Machine-learning estimates, not calculations

* hexagonal La2O3, complex of Sc substituting for La and Mo at a site normally held by La at nearest-neighbour separation: estimated HSE06 binding energy, neutral complex from neutral partners 0.18 eV
* theta-Al2O3 (C2/m), Ti at a site normally held by Al next to the Ga_O substitutional defect: ML-predicted HSE06 binding energy for Ga_O(+1) + Ti_Al(+1) → Ga_O–Ti_Al(+2) 0.4 eV
* monoclinic HfO2 (P21/c), W on Hf's site next to interstitial vanadium (V, which isn't a vacancy): ML-predicted HSE pair binding energy for Fermi level at the conduction band minimum (positive means attraction) 0.89 eV
* wurtzite GaN (P63mc), boron atom occupying a gallium site next to a hafnium atom occupying a gallium site: ML-predicted HSE06 Fermi-level-dependent binding energy at mid-gap 0.16 eV
* bixbyite In2O3, Mn on In's site next to S on O's site: surrogate HSE06 binding energy (positive if they attract) (Mn_In(+2) + S_O(+2) → Mn_In–S_O(+4)) 0.21 eV
* HfSiO4 (I41/amd), N on the O sublattice paired with substitutional Lu on the Si site at nearest-neighbour distance: ML-predicted HSE06 binding energy of the pair in charge state -1 0.19 eV
* α-quartz SiO2 (P3221), nearest-neighbour pair of interstitial K and a vacancy on the Si sublattice: ML-estimated HSE06 complex binding energy with E_F at the conduction band's bottom 2.8 eV
* wurtzite ZnO (P63mc), vacancy of O next to interstitial F: ML-estimated HSE06 fixed-charge binding energy for v_O(+2) + F_i(-1) → v_O–F_i(+1) 1.97 eV
* m-ZrO2, complex of Al on the Zr sublattice and interstitial K at nearest-neighbour separation: ML-estimated HSE06 binding energy of the complex formed via Al_Zr(0) + K_i(+1) → Al_Zr–K_i(+1) 0.74 eV
* InGaZnO4 (P2/m), complex of Mg at a Ga site and Si at a Ga site, an ordered alloy: ML-HSE06 stabilization energy of the pair in Mg_Ga(-1) + Si_Ga(+1) → Mg_Ga–Si_Ga(0) 0.5 eV
* beta-Ga2O3 (C2/m), C on O's site next to Ge on Ga's site: estimated HSE06 fixed-charge binding energy (q = 0) 0.9 eV
* zinc-blende GaP, nearest-neighbor pair of Sc at a Ga site and N replacing a P atom: ML-estimated HSE06 binding energy in the neutral charge state 0.47 eV
* diamond-cubic Ge (Fd-3m), first-neighbour pair formed by In substituting for Ge and one Si atom in place of a host Ge atom: ML-estimated HSE06 binding energy at E_F = mid-gap 0 eV
* molybdenite (MoS2) (P63/mmc), complex of Cu substituting for Mo and one P atom in place of a host S atom at nearest-neighbour separation: ML-estimated HSE06 energy released by the reaction Cu_Mo(0) + P_S(-1) → Cu_Mo–P_S(-1) 0.83 eV
* zinc-blende GaAs (F-43m), complex of Se substituting for As and a single K interstitial at nearest-neighbour separation: surrogate HSE06 binding energy with the Fermi level at the valence band's top -0.35 eV
* beta-Si3N4, complex of C at an interstitial site and Cd at a site normally held by Si at nearest-neighbour separation: ML-predicted HSE06 binding energy (positive if they attract) (Fermi level at the conduction band's bottom) -1.39 eV
* wurtzite AlN, nearest-neighbour configuration of Mo at a site normally held by Al and Y occupying one Al site: estimated HSE06 Fermi-level-dependent binding energy at the valence band's top -0.06 eV
* anatase TiO2 (I41/amd), Mn on Ti's site next to N on O's site: ML-HSE06 binding energy (positive if they attract) (Mn_Ti(-1) + N_O(+2) → Mn_Ti–N_O(+1)) 0.85 eV
* 4H-SiC, nearest-neighbour pair of a single N interstitial and a single Al atom replacing Si: estimated HSE06 binding energy of the complex formed via Al_Si(0) + N_i(+1) → Al_Si–N_i(+1) 1.39 eV
* periclase (magnesia), complex of an oxygen monovacancy and vanadium in an interstitial position: surrogate hybrid DFT (HSE06) E_bind (V_O (q = 0) + vanadiumᵢ (q = +2) → (V_O–vanadiumᵢ) (q = +2), isolated defects minus complex) 1.25 eV
* zinc-blende CdTe (F$\bar{4}$3m), aluminum incorporated on the cadmium sublattice paired with vanadium in an interstitial position: ML-estimated HSE06 pairing energy for (Al$_{\mathrm{Cd}}$-vanadium$_{\mathrm{i}}$)$^{1+}$ from Al$_{\mathrm{Cd}}^{1+}$ + vanadium$_{\mathrm{i}}^{0}$ (positive if bound) 0.16 eV
* orthorhombic Si2N2O, nearest-neighbor pair of Y in place of one Si atom and F in place of one O atom: ML-HSE06 binding energy (positive if they attract) (Fermi level at the conduction band's bottom) 0.21 eV
* silicon, interstitial O in the first coordination shell of one Be atom in an interstitial position: estimated HSE06 binding energy (positive if they attract) (Fermi level at the valence band's top) 0.57 eV
* cubic diamond (C), lithium at an interstitial site neighboring vanadium on a lattice site: estimated HSE06 hybrid DFT pairing energy (isolated defects minus complex) for (vanadium_C–Li_i)²⁺ from vanadium_C⁺ + Li_i⁺ 0.01 eV
* HfZrO4 (Pc), Sc substituting for Zr beside N on the O site, an ordered alloy: ML-estimated HSE06 E_B (neutral) 1.52 eV
* In0.5Ga0.5As, with In and Ga in alternate (001) planes (the real alloy is mostly random), complex of a Sr atom occupying a Ga site and Zr in place of one Ga atom: estimated HSE06 association energy for Sr_Ga(-1) + Zr_Ga(+1) → Sr_Ga–Zr_Ga(0) 0.26 eV
* rutile SnO2, extra Cu atom between lattice sites and a single N atom replacing O on neighbouring sites: ML-HSE06 binding energy for E_F pinned at mid-gap 0.55 eV
* cubic CaF2, single Cl atom replacing F and Cd at a site normally held by Ca side by side: ML-predicted HSE06 energy gain upon Cd_Ca(0) + Cl_F(+1) → Cd_Ca–Cl_F(+1) 0.8 eV
* h-BN, Mg on B's site next to interstitial Co: ML-HSE06 binding energy of the complex formed via Mg_B(-1) + Co_i(0) → Mg_B–Co_i(-1) 1.41 eV
* romarchite (SnO), one Ba atom in place of a host Sn atom directly beside the Ag-on-Sn substitution: ML-HSE06 binding energy with pair and constituents neutral 0.16 eV
* zinc-blende AlAs (F-43m), N replacing an As atom paired with interstitial N: ML-predicted HSE06 E_B (neutral) 0.8 eV
* quartz-type GeO2, complex of an extra, interstitial C atom and a F interstitial: ML-HSE06 E_B (neutral) 3.46 eV